Estimates, from a fitted model

Columns: ML-estimated Young modulus [GPa]; ML-estimated thermal conductivity [W/(m K)]; ML-estimated heat of formation [eV/atom]; ML-estimated atomic volume Ω [Å³]
Nb₃.₄Ge₀.₆ is 206, 11, -0.20, 17.57
Cu₀.₅₂Ni₀.₄₈ is 171, 140, -0.01, 11.29
PtAs (No. 216) is 89, 20, -0.42, 17.25
Sr₀.₉₂Si₂.₉Sb₉.₁Pt₄ is 85, 2.1, -0.45, 23.2
Hf₀.₁₁Nb₀.₈₉B₂ is 532, 77, -0.77, 9.10
Ge46H32 is 47.6, 6.3, 0.10, 18.00
Hf7Ta3In7N3 is 188, 6.6, -0.72, 17.85
Si5S(VS4)6 is 36.8, 2.4, -0.79, 21.7
Ti0.65Ta0.11V0.24C0.39Ga0.61 (Fm-3m) is 239, 12, -0.66, 13.58
ZrTi₅N₃ is 282, 26, -1.41, 12.99
Ga2SeO4 is 92, 3.0, -1.69, 13.53
Ta₁.₄₂Ti₆.₅₈O₀.₀₂ is 110, 14, -0.02, 17.58
Sr₃BaGe₂ is 40.9, 0.79, -0.59, 34.6
SiC₁.₀₁₇Be₀.₀₀₉₅Pd₀.₀₀₅₅ is 420, 170, -0.33, 10.39
Sn₄Ni₃MgO₁₂ is 223, 6.7, -1.87, 10.93
TiMn8 is 194, 9, -0.13, 12.79